Rough figures, taken from calculations and perturbed at random

The F interstitial directly beside Sc substituting for Hf in monoclinic HfO2 was studied in approximate HSE06 (remark: Sc_Hf–F_i(0) can rearrange into a lower defect; the host may rearrange around Sc_Hf–F_i(0); Sc_Hf–F_i can rearrange into a lower defect; the host may rearrange around Sc_Hf(+1); F_i(+1) can rearrange into a lower defect; F_i can rearrange into a lower defect), where its binding energy when E_F lies at the host's own trapped hole's level equals 0.07 eV.
One C atom in place of a host Si atom directly beside the P-on-Si substitution in diamond cubic Si (Fd-3m) was studied in approximate HSE06, where its fixed-charge binding energy (q = 0) equals 0.06 eV.
Within approximate HSE06, the first-neighbour pair formed by an empty B lattice site and Be on the B sublattice in cubic BN (remark: Be_B–v_B(-4) may not be converged; Be_B–v_B can rearrange into a lower defect; v_B(-3) may not be converged) is found to have a binding energy for E_F pinned at the conduction band's bottom of -2.61 eV.
The nearest-neighbour configuration of a single C interstitial and C substituting for Si in 4H-SiC was studied in approximate HSE06, where its binding energy of the pair in charge state +1 equals 3.32 eV.
Within approximate HSE06, the F-on-O substitution paired with one F atom in place of a host O atom at nearest-neighbour distance in θ-Al2O3 is found to have a binding energy (positive if they attract) (F_O(-1) + F_O(-1) → F_O–F_O(-2)) of 0.74 eV.
Hf on the Zr sublattice with the N-on-O substitution as its nearest neighbour in monoclinic ZrO2 (P21/c) was studied in approximate HSE06, where its stabilization energy of the pair in Hf_Zr(0) + N_O(-1) → Hf_Zr–N_O(-1) equals -0.34 eV.
Within approximate HSE06, C substituting for O paired with a S atom occupying an O site in β-Ga2O3 (C2/m) is found to have a reaction energy gain for C_O(0) + S_O(0) → C_O–S_O(0) of 1.12 eV.
The nearest-neighbour pair of an empty In lattice site and the Sn_In substitutional defect in cubic In2O3 was studied in approximate HSE06, where its charge-conserving binding energy for Sn_In(+1) + v_In(-3) → Sn_In–v_In(-2) equals 1.13 eV.